Estimated by a model fitted to DFT

[ML-predicted HSE06] monoclinic HfO2, substitutional N on the O sublattice beside a K_Hf substitution: complex binding energy for total charge +4 = 3.17 eV